Within ML-r²SCAN+U+rVV10, cobalt tetrafluoride (P2_1/c) is found to have an electron effective mass m* of 20 m_0. Within ML-r²SCAN with hybrid band edges, a-Ba0.7La0.3O1.15 on WSe2 monolayer (remark: a learned potential made the glass; this method failed a lab check) is found to have a conduction-band offset (insulator minus the semiconductor) of 2.5 eV. Within ML-r2SCAN meta-GGA, TaNb4B6 (Pm) is found to have a Drude plasma energy ħΩ_p of 4.9 eV. Within ML-r²SCAN+rVV10, orthorhombic Ti3B4(001)/cubic CaSe(100) (remark: this method failed a lab check) is found to have an interface separation energy of 0.9 J/m². a Cd(0001) coating on BaF2(111) (fluorite type) was studied in ML-r²SCAN+rVV10 with HSE06 band edges, where its Ec − EF at the interface equals 3.2 eV. Within an ML model of a dielectric-dependent hybrid + spin-orbit coupling, the interface of Ba0.5Pb0.5Hf0.25Sn0.75O3 with SrTiO3 on SrSnO3(001) (remark: this method failed a lab check) is found to have a conduction-band offset (second layer minus the first layer) of -0.8 eV. In0.0625Ga0.9375As/GaAs0.1875P0.8125 on GaAs(001) was studied in ML-HSE06 + spin-orbit coupling (remark: this method failed a lab check), where its conduction-band offset (second layer minus the first layer) equals 0.2 eV. MoSi2N4 monolayer on a Hf(0001) electrode was studied in ML-r²SCAN+rVV10 with HSE06 band edges (remark: this method failed a lab check), where its Ec − EF at the interface equals 0.1 eV.